Surrogate-model predictions

Within estimated r2SCAN+rVV10, Os(0001)/monazite-type LaPO<sub>4</sub>(001) (remark: this method failed a lab check: a work of adhesion's change between two substrates) is found to have an interfacial work of separation of 1 J/m2.
Within estimated r2SCAN+rVV10, ScSb(100) with a ZrC(100) overlayer is found to have an interfacial work of separation of 1.1 J/m2.
LaRhO<sub>3</sub>(001) with a ZrMo<sub>2</sub>O<sub>8</sub>(001) overlayer was studied in estimated r2SCAN+rVV10, where its interfacial work of separation equals 1.4 J/m2.
Within estimated r2SCAN+rVV10, Mg(0001)/Mo-terminated A15-type Mo<sub>3</sub>Si(001) (remark: this method has passed no lab check, and failed one on pairs that react) is found to have an interfacial work of separation of 2.2 J/m2.
Within estimated r2SCAN+rVV10, PdHg(110) with a Sr<sub>2</sub>Ru<sub>3</sub>O<sub>10</sub>(100) overlayer is found to have an interfacial work of separation of 0.7 J/m2.
Within estimated r2SCAN+rVV10, IrGe<sub>4</sub>(10-11) with a NiSb<sub>2</sub>(101) overlayer is found to have an interfacial work of separation of 1.5 J/m2.
hexagonal MoTe<sub>2</sub>(0001) with an Yb(110) overlayer was studied in estimated r2SCAN+rVV10 (remark: this method failed a lab check: work of separation), where its interfacial work of separation equals 1 J/m2.
P42/mnm RuO2(110) on Cmcm ScGe2(001) was studied in estimated r2SCAN+rVV10, where its interfacial work of separation equals 2.8 J/m2.